Estimates, from a fitted model

# ML-estimated atomic volume [Å³ per atom]; ML-estimated bulk modulus K [GPa]
NaPRb₃C₂As₃O₄, 22.3 18.9
Sc₂Re₃MoSe₁₂, 21.7 44.3
KSeF5, 16.50 13.8
KBaSb, 40.8 22.5
RbGa₂Br₇, 34.2 10.1
AgMn3, 15.36 75
NaZr₂Se₆, 24.5 35.8
Nd₂CuTe₂Cr₂O₁₄, 12.75 122
Tb4Ag6Hg3S12, 22.1 59
RbAl6S4Cl6O8, 21.3 22.1
La6AlN3O6 (Cmcm), 15.91 125
Ge₈H₂O₈Os₃S₂, 15.75 56
Ca1.23Co0.77GeO4, 13.12 103
PbIBr (Pnma), 33.8 20.5
Na₄P₂₃, 22.1 21.1
K5CeMg2N12O24, 13.47 30.4
Sc₅PO₆, 12.37 158
Gd2Mo2O9, 13.81 105
Bi6RhBr10, 32.6 20.5
Rb₂YCl₅O₂₀, 15.37 19.4
CaFeTeO, 20.8 58
Co₂BiYP₂S₁₀, 21.3 40.6
ScMn₅.₅₂I₀.₄₈Ge₆, 15.15 121
PAuClBr₃, 29.5 11.7